Surrogate-model predictions

formula	functional	remark	W$_{sep}$ [J/m²]
nickel(001) on vanadium disilicide (0001)	ML-r2SCAN+rVV10	this method has passed no lab check, and failed one on pairs that react	4.9
Pnma MoGe2(001) on P42/mnm IrO2(100)	ML-r2SCAN+rVV10	-	3.2
Pm-3n Nb3Sn(111) on I4/mmm TiAl3(101)	ML-r2SCAN+rVV10	-	3.5
rhombohedral nickel(II) sulfide (02$\bar{2}$1) on cubic gold(110)	ML-r2SCAN+rVV10	-	1.4
Pbcn V2C(010) on Im-3m W(111)	ML-r2SCAN+rVV10	-	5.3
cubic vanadium(110) on cubic VTc(110)	ML-r2SCAN+rVV10	-	6.5
cubic thorium monophosphide (100) on tetragonal dihafnium silicide (001)	ML-r2SCAN+rVV10	-	2.8
rhombohedral yttrium iodide (0001) on cubic lead fluoride (111)	ML-r2SCAN+rVV10	-	0.3
hexagonal Zr$_{2}$InN(0001) on orthorhombic Ca$_{3}$GeO(110)	ML-r2SCAN+rVV10	this method failed a lab check: work of separation	1.9
cubic molybdenum(110) on hexagonal thulium(0001)	ML-r2SCAN+rVV10	-	3.6
tetragonal MnPd(001) on hexagonal Pt$_{2}$Si$_{3}$(10$\bar{1}$0)	ML-r2SCAN+rVV10	-	3.3
rhodium(001) on lanthanum aluminate (10$\bar{1}$4)	ML-r2SCAN+rVV10	this method failed a lab check: a work of adhesion's change between two substrates	1.7
Fm-3m ZrB12(111) on F-43m ZnTe(111)B	ML-r2SCAN+rVV10	this method failed a lab check: work of separation	0.9
cubic zirconium nitride (100) on cubic YPt$_{2}$(111)	ML-r2SCAN+rVV10	-	2.6
tetragonal La$_{2}$BiO$_{2}$(101) on trigonal tin disulfide (0001)	ML-r2SCAN+rVV10	this method failed a lab check: work of separation	1
P-31m SrSb2O6(10-12) on P42/nmc ZrO2(100)	ML-r2SCAN+rVV10	-	2.1